A fitted model's guesses (not calculations).

When NaPtAsSeS (space group P21) (at 300 K) is calculated with ML-r2SCAN+rVV10, the monoisotopic lattice thermal conductivity is 1.78 W/(m K).
We ran ML-r2SCAN+rVV10 on Ni$_2$HfZrS$_6$ (space group #10) (evaluated at temperature T = 300 K) and found that its monoisotopic lattice thermal conductivity is 4.6 W/(m K).
When Dy2Mg7Hg3Te9S4 (space group P-1) is calculated with ML-r2SCAN+rVV10, the lattice contribution to the thermal conductivity at 300 K (directional average, single isotope per element, r2SCAN + BTE) is 0.71 W/(m K).
When Y$_2$TeS$_2$ (space group #164) is calculated with ML-r2SCAN+rVV10, the lattice contribution to the thermal conductivity at 300 K (directional average, single isotope per element, r2SCAN + BTE) is 4.6 W/(m K).
We ran ML-r2SCAN+rVV10 on TlScS$_2$ (space group #166) (temperature: 300) and found that its lattice contribution to the thermal conductivity at 300 K (directional average, single isotope per element, r2SCAN + BTE) is 2.25 W/(m K).
We ran ML-r2SCAN on Ba7H12At2 (space group P-6) (at 300 K) and found that its monoisotopic lattice thermal conductivity is 2.58 W/(m K).
When SrBaCl4 (space group R-3m) (temperature: 300) is calculated with ML-r2SCAN+rVV10, the lattice contribution to the thermal conductivity at 300 K (directional average, single isotope per element, r2SCAN + BTE) is 2.26 W/(m K).
When TlCeTe$_2$ (space group #166) (evaluated at temperature T = 300 K) is calculated with ML-r2SCAN+rVV10, the monoisotopic lattice thermal conductivity is 1.30 W/(m K).
We ran ML-r2SCAN+rVV10 on In$_7$Rh$_9$O$_{24}$ (space group #146) and found that its lattice contribution to the thermal conductivity at 300 K (directional average, single isotope per element, r2SCAN + BTE) is 10.8 W/(m K).
When CdAs2O6 (space group P-31m) is calculated with ML-r2SCAN, the lattice contribution to the thermal conductivity at 300 K (directional average, single isotope per element, r2SCAN + BTE) is 13.4 W/(m K).
We ran ML-r2SCAN on CuCdAlS$_3$ (space group #8) (evaluated at temperature T = 300 K) and found that its monoisotopic lattice thermal conductivity is 5.7 W/(m K).
When BiGaV2O8 (space group P-3m1) (at 300 K) is calculated with ML-r2SCAN, the monoisotopic lattice thermal conductivity is 2.22 W/(m K).
We ran ML-r2SCAN on Al2GeSbRuO10 (space group P4mm) (at 300 K) and found that its monoisotopic lattice thermal conductivity is 28.4 W/(m K).
We ran ML-r2SCAN+rVV10 on YNb$_2$Xe$_2$Cl$_2$F$_{15}$ (space group #2) (evaluated at temperature T = 300 K) and found that its monoisotopic lattice thermal conductivity is 0.70 W/(m K).
When CsTl$_7$F$_{16}$ (space group #60) (evaluated at temperature T = 300 K) is calculated with ML-r2SCAN+rVV10, the monoisotopic lattice thermal conductivity is 0.62 W/(m K).
When Si$_2$AlS$_3$ (space group #9) (evaluated at temperature T = 300 K) is calculated with ML-r2SCAN, the monoisotopic lattice thermal conductivity is 7.6 W/(m K).
When KBaLiZn$_4$As$_4$ (space group #74) (temperature: 300) is calculated with ML-r2SCAN+rVV10, the lattice contribution to the thermal conductivity at 300 K (directional average, single isotope per element, r2SCAN + BTE) is 1.78 W/(m K).
We ran ML-r2SCAN+rVV10 on Sr$_2$SnBiP (space group #11) (evaluated at temperature T = 300 K) and found that its monoisotopic lattice thermal conductivity is 1.38 W/(m K).
When CaHfCdP4S14 (space group P2/c) is calculated with ML-r2SCAN+rVV10, the lattice contribution to the thermal conductivity at 300 K (directional average, single isotope per element, r2SCAN + BTE) is 0.71 W/(m K).
We ran ML-r2SCAN on Hf$_2$GeSiO$_8$ (space group #82) (evaluated at temperature T = 300 K) and found that its monoisotopic lattice thermal conductivity is 9.5 W/(m K).
When HfSiS4 (space group P-421m) (temperature: 300) is calculated with ML-r2SCAN, the lattice contribution to the thermal conductivity at 300 K (directional average, single isotope per element, r2SCAN + BTE) is 7.1 W/(m K).
When Ba$_2$CaWO$_6$ (space group #12) (evaluated at temperature T = 300 K) is calculated with ML-r2SCAN, the monoisotopic lattice thermal conductivity is 1.50 W/(m K).
When Na$_2$SrThTe$_4$ (space group #10) (evaluated at temperature T = 300 K) is calculated with ML-r2SCAN+rVV10, the monoisotopic lattice thermal conductivity is 1.63 W/(m K).
When Li$_6$MgTe$_4$ (space group #119) (temperature: 300) is calculated with ML-r2SCAN+rVV10, the lattice contribution to the thermal conductivity at 300 K (directional average, single isotope per element, r2SCAN + BTE) is 2.89 W/(m K).